Learned estimates of DFT results for known or invented materials (not first-principles results).

Crystal	Space group	System	Method	Remark	Result
YZr2Pt9	No. 123	-	ML-DFT (r2SCAN)	-	enthalpy of formation -1.11 eV atom⁻¹
Lu3Pt/HfO2	-	-	ML-DFT (r2SCAN)	a learned potential made the glass	unrelaxed work of adhesion 3.78 J m⁻²
K3TaS4	Pnma	-	ML-r2SCAN+rVV10	without LO-TO splitting	top zone-centre optical mode 452 cm^-1
wurtzite-stannite Cu2HgSiS4	-	(001) slab	ML-DFT (r2SCAN)	-	IP 5.16 eV
Ho2ZnSe4	No. 227	(310) slab	ML-DFT (r2SCAN)	-	γ_surf 0.62 J m⁻²
film of Rh(111) on B-ended MgB2(10−14) (aluminium diboride structure)	-	-	ML-r2SCAN+rVV10	this method failed a lab check	interfacial work of separation 3.67 J m⁻²
CaYCuTe5Mo3Se4	I4mm	-	ML-r2SCAN+rVV10	without LO-TO splitting	top zone-centre optical mode 299 cm^-1
tetragonal CuInS2(101) covered by orthorhombic Na3AgO2(011)	-	-	ML-r2SCAN+rVV10	this method failed a lab check	interfacial work of separation 1.25 J m⁻²
Ga2O3-MgO-Al2O3-TiO2 glass (molar ratio 30.9:41.2:16.2:11.8)	-	-	ML-hybrid DFT (HSE06)	a learned potential made the glass	predicted Eg including tail states 4.50 eV
IrSn2 on AlGaSb2(110)	-	-	ML-DFT (r2SCAN)	-	interfacial energy γ 0.64 J m⁻²
Rb3Sc3ZrSe8	R-3m	-	ML-r2SCAN+rVV10	-	CBM effective mass 0.80 m₀
AgSr/Al2O3	-	-	ML-DFT (r2SCAN)	a learned potential made the glass; this method failed a lab check	effective work function 3.28 eV
YScRh2	P4/mmm	(114) surface	ML-DFT (r2SCAN)	-	work function Φ 3.25 eV
Ge31Te29Se25Sn15 glass	-	-	ML-r2SCAN with HSE06's shift	a learned potential made the glass; this method failed a lab check	predicted Tauc band gap 0.59 eV
Li2MgZnAs2	No. 115	-	ML-r2SCAN+rVV10	-	hole mass 0.49 m₀
InAg4Sn3Hg2Se10	No. 31	-	ML-DFT (r2SCAN)	-	rigidity modulus 11.3 GPa
Rb2Np14PtCl34	No. 61	-	ML-r2SCAN+rVV10	-	CBM effective mass 23.1 m₀
CsScZnTe3	No. 63	-	ML-DD-r2SCANH with spin-orbit coupling	-	predicted band gap Eg 1.85 eV
FrCu3S2	P63/m	-	ML-r2SCAN and HSE06	-	static dielectric constant κ 7.6
AgGa3P2Se2	No. 115	-	ML-hybrid DFT (HSE06)	-	predicted band gap Eg 1.47 eV
Hf4Mg2InAgSe14	No. 4	-	ML-DFT (r2SCAN)	without LO-TO splitting	top zone-centre optical mode 278 cm^-1
InGe	No. 123	-	ML-DFT (r2SCAN)	-	intrinsic resistivity at 300 K 14.1 μΩ cm
Si(110) with a Ti2N overlayer, with Hf segregation	-	-	ML-DFT (r2SCAN)	-	interfacial energy γ 0.59 J m⁻²
Sc6In12CuNi2Ge9	P-3m1	-	ML-DFT (r2SCAN)	-	plasma energy 2.89 eV
hafnium(IV) sulfide	No. 164	substitutional F on the S site (F(S))	ML-r2SCAN+rVV10 with HSE06 band edges	further charges may be stable	(+/0) donor level above the valence band 1.83 eV
Sr2YbNi2P2Au3	No. 164	-	ML-DFT (r2SCAN)	-	bulk modulus B0 80 GPa
CaY4Ti2SiO13	No. 4	at 300 K	ML-DFT (r2SCAN)	-	lattice thermal conductivity κl in the absence of isotopic disorder 2.21 W m⁻¹ K⁻¹
SrAl2SiN4	Pmn21	at 300 K	ML-DFT (r2SCAN)	-	lattice thermal conductivity κl in the absence of isotopic disorder 19.3 W m⁻¹ K⁻¹
Mg16ThSi7O32	No. 121	-	ML-DFT (r2SCAN)	-	rigidity modulus 85 GPa
amorphous Ta44Si41La15 oxide	-	-	ML-hybrid DFT (HSE06)	a learned potential made the glass	predicted Eg including tail states 5.10 eV
Tl2SnTeS2	No. 62	-	ML-r2SCAN+rVV10	-	enthalpy of formation -0.43 eV atom⁻¹
La9InTe14	No. 1	-	ML-HSE06+D3	-	predicted band gap Eg 0.95 eV